# Estimates from a network trained on simulations (not first-principles results)

[ML-DFT-HSE06] Zr6Sc9Ge5Se10 [P6_3mc, hexagonal]: predicted band gap = 0.00 eV
[ML-DFT-r2SCAN] Rh [Fm-3m, cubic], dilute limit of In doping: heat of solution from its element = -0.41 eV